Estimates, from a fitted model

Columns: ML-estimated bulk modulus K [gigapascals]; ML-estimated thermal conductivity [W/m·K]
KCl₀.₃₄I₀.₆₆: 14.1, 2.01
Nb₀.₃₉Mo₀.₆₁B₂: 287, 60
Cd₃Ga₈Se₁₅: 42.2, 2.04
marcasite-type ruthenium dinitride: 330, 68
Cu₄P₃Sr: 92, 25.5
Fe2Sb: 105, 7.0
Ba₂CrO₆Sb: 141, 3.41
Ho₃₃Ni₅₀Tl₁₇: 100, 19.6
Ta2CdC: 198, 31.0
Nb2InN: 179, 17.9
MgMoSe₄: 32.0, 2.11
B₂Ir: 311, 38.6
trigonal Ge₀.₉₉Sn₀.₀₁Te₂ (P3̄m1, #164): 24.6, 1.27
Ge₆Ni₇Pb₃Pt₃Te₁₂: 66, 1.36
LuGeSe: 80, 13.5
PZn: 80, 3.11
IrMgO₃: 192, 7.5
Ce₄Mn₂Sb₅: 59, 1.61
Zr2BSe: 140, 20.0
Gd₃V₅: 68, 9.2
Mn₂.₄₃Fe₀.₄₇Ca₀.₁₂Al₁.₉₈Si₂.₈Ge₀.₂O₁₂: 179, 3.97
Al4Ag2S7: 48.6, 1.37
CLiNS: 14.8, 3.89
AlO₆Sc₃: 193, 9.6